Estimates for ideal, clean interfaces

Calculations on a Fm3̄m PaN(100)/P4/mmm FeNi(001) stack with ML-predicted r2SCAN+rVV10 yield a work of separation of 4.05 J m⁻². With ML-predicted r2SCAN+rVV10, we obtain for P213 ZrOS(110) on F-43m GaN(110) a work of separation of 1.33 J m⁻². Calculations on Cmcm YSi(001) on P-1 HfZrO4(001) [baddeleyite (001)] with ML-predicted r2SCAN+rVV10 (remark: this method failed a lab check: work of separation) yield a work of separation of 1.76 J m⁻². With ML-predicted r2SCAN+rVV10, we obtain for a Pm3̄m LaPd₃(110)/Pnma SrHfO₃(001) stack (remark: this method failed a lab check: work of separation) a work of separation of 1.89 J m⁻². Calculations on P-3m1 ZrTe2(0001) on F-43m LiZnP(110) with ML-predicted r2SCAN+rVV10 (remark: this method failed a lab check: work of separation) yield a work of separation of 0.36 J m⁻². With ML-predicted r2SCAN+rVV10, we obtain for a P4/mmm FeNi(001)/Imm2 Cu₂GeTe₃(121) stack a work of separation of 1.99 J m⁻². Calculations on a P6₃/mmc Sr(101̄1)/R3̄m RbYS₂(101̄4) stack with ML-predicted r2SCAN+rVV10 (remark: this method failed a lab check: work of separation) yield a work of separation of 0.56 J m⁻². With ML-predicted r2SCAN+rVV10, we obtain for a Fm3̄m YP(100)/P6̄2m TaN(112̄0) stack a work of separation of 1.15 J m⁻².